Surrogate-model predictions

ML-r²SCAN+rVV10 predicts that cubic Laves phase NdPt$_{2}$ (110) deposited on trigonal Ti$_{2}$O (01$\bar{1}$1) has an ideal work of separation of 3.11 J/m².

ML-r²SCAN+rVV10 gives cubic TiRu (111) deposited on tetragonal Ni$_{3}$P (110) an ideal work of separation of 3.89 J/m².

ML-r²SCAN+rVV10 gives orthorhombic Mo$_{2}$C (101) deposited on hexagonal PdTe (0001) an ideal work of separation of 3.08 J/m².

ML-r²SCAN+rVV10 predicts that hexagonal CaP (10$\bar{1}$0) deposited on mullite-type Bi$_{2}$Al$_{4}$O$_{9}$ (010) has an ideal work of separation of 1.54 J/m².

ML-r²SCAN+rVV10 predicts that cubic KHgF$_{3}$ (110) deposited on hexagonal BeO (11$\bar{2}$0) has an ideal work of separation of 1.23 J/m².

ML-r²SCAN+rVV10 gives orthorhombic Pd$_{3}$Te$_{2}$ (010) deposited on NaCl-type InTe (111) an ideal work of separation of 1.53 J/m².

ML-r²SCAN+rVV10 gives monoclinic HfO$_{2}$ (111) deposited on tetragonal SrS$_{2}$ (001) an ideal work of separation of 0.82 J/m².

ML-r²SCAN+rVV10 predicts that trigonal Hf$_{2}$N$_{2}$S (01$\bar{1}$1) deposited on trigonal SrMg$_{2}$N$_{2}$ (10$\bar{1}$1) has an ideal work of separation of 1.36 J/m².

ML-r²SCAN+rVV10 predicts that P63/mmc V2GaC(10-10) on Im-3m Cs(110) has an ideal work of separation of 0.75 J/m².

ML-r²SCAN+rVV10 gives monoclinic Ga$_{4}$GeO$_{8}$ (001) deposited on cubic SrS (100) an ideal work of separation of 0.9 J/m².

ML-r²SCAN+rVV10 predicts that tetragonal SrHCl (001) deposited on cubic CaTe (100) has an ideal work of separation of 0.2 J/m².

ML-r²SCAN+rVV10 predicts that orthorhombic Cd$_{2}$GeAs$_{4}$ (100) deposited on hexagonal SrAgP (0001) has an ideal work of separation of 1.06 J/m².

ML-r²SCAN+rVV10 gives orthorhombic Cs$_{2}$Se$_{3}$ (010) deposited on cubic CoAl$_{2}$O$_{4}$ (100) an ideal work of separation of 0.93 J/m².

ML-r²SCAN+rVV10 gives orthorhombic NbB (001) deposited on rhombohedral Ni$_{3}$C (10$\bar{1}$4) an ideal work of separation of 4.87 J/m².

ML-r²SCAN+rVV10 gives P4/mbm V3B2(100) on R-3m PdCoO2(01-12) an ideal work of separation of 3.83 J/m².

ML-r²SCAN+rVV10 predicts that P6/mmm VB2(10-11) on R3m NiS(10-11) has an ideal work of separation of 2.1 J/m².

ML-r²SCAN+rVV10 predicts that hexagonal NiSb (10$\bar{1}$0) deposited on orthorhombic ScGe (001) has an ideal work of separation of 1.45 J/m².

ML-r²SCAN+rVV10 gives tetragonal SmSF (001) deposited on trigonal Sm$_{2}$O$_{2}$S (01$\bar{1}$1) an ideal work of separation of 0.99 J/m².

ML-r²SCAN+rVV10 gives V (110) on TaSi$_{2}$ (0001) (C40 type) (remark: this method has passed no lab check, and failed one on pairs that react) an ideal work of separation of 5.54 J/m².

ML-r²SCAN+rVV10 gives I4/mmm TiAl3(112) on Pm-3m Rb3AuO(110) (remark: this method failed a lab check: work of separation) an ideal work of separation of 0.37 J/m².

ML-r²SCAN+rVV10 predicts that tetragonal Y$_{2}$BiO$_{2}$ (001) deposited on orthorhombic Sr$_{2}$In$_{2}$O$_{5}$ (100) (remark: this method failed a lab check: work of separation) has an ideal work of separation of 3.59 J/m².

ML-r²SCAN+rVV10 predicts that α-Ti$_{3}$AlC$_{2}$ (0001) deposited on monoclinic MoO$_{2}$ (10$\bar{1}$) has an ideal work of separation of 4.42 J/m².

ML-r²SCAN+rVV10 gives tetragonal Cu$_{2}$CdGeSe$_{4}$ (001) deposited on cubic PbS (110) an ideal work of separation of 0.62 J/m².

ML-r²SCAN+rVV10 gives CrSi2-type NbGe$_{2}$ (10$\bar{1}$0) deposited on 413 MAX phase AlTi$_{4}$N$_{3}$ (0001) an ideal work of separation of 3.93 J/m².